Output of a DFT surrogate for possibly hypothetical materials (not calculations).

| Crystal | Symmetry | System | Theory | Remark | Result |
|---|---|---|---|---|---|
| orthorhombic PdLi2O2 | #71 | hydrogen in an interstitial position | ML-hybrid DFT (HSE06) | further charges may be stable | (0/−) CTL above the VBM 2.5 eV |
| HfCo2Mo6Pt3 | Imm2 | (013) surface | ML-DFT (r2SCAN) | - | NH3 adsorption energy (r2SCAN) -1.3 eV |